At the ML-r²SCAN+rVV10 level, non-crystalline Se38Sb33As29 (remark: a learned potential made the glass) shows a formation energy E_f of -0.05 eV per atom.
According to ML-r²SCAN+rVV10, non-crystalline Te61Ge27Sb12 (remark: a learned potential made the glass) has a formation energy E_f of 0.05 eV per atom.
According to ML-r²SCAN+rVV10, non-crystalline B2O3–Na2O–SiO2 (29.9 mol% B2O3, 27.6 mol% Na2O, 42.5 mol% SiO2) (remark: a learned potential made the glass) has a formation energy E_f of -2.60 eV per atom.
According to ML-r²SCAN+rVV10, non-crystalline La2O3–Ta2O5–Nb2O5 (42 mol% La2O3, 31 mol% Ta2O5, 27 mol% Nb2O5) (remark: a learned potential made the glass) has a formation energy E_f of -3.34 eV per atom.